BaZr(PO4)2 (space group C2/m) / ML-r2SCAN + spin-orbit coupling / valence-band spin-splitting constant 0.0000 eV Å
Na2Fr2HgP2 (space group R-3m, no. 166) / ML-r2SCAN + spin-orbit coupling / valence-band spin-splitting constant 0.0000 eV Å
Sn4C7N16O (space group Amm2, no. 38) / ML-r2SCAN + spin-orbit coupling / valence-band spin-splitting constant 0.0655 eV Å
C13H12B2O4S2 (space group P-1, no. 2) / ML-r2SCAN + spin-orbit coupling / valence-band spin-splitting constant 0.0000 eV Å
ordered SrTe0.5S0.5 (space group R-3m, no. 166) / ML-r2SCAN + spin-orbit coupling / valence-band spin-splitting constant 0.0000 eV Å
KThNSe (space group R-3m, no. 166) / ML-r2SCAN + spin-orbit coupling / valence-band spin-splitting constant 0.0000 eV Å
C6H13N3O2S (space group P-1, no. 2) / ML-r2SCAN + spin-orbit coupling / valence-band spin-splitting constant 0.0000 eV Å
TlCuPO4 (space group C2/c, no. 15) / ML-r2SCAN + spin-orbit coupling / valence-band spin-splitting constant 0.0000 eV Å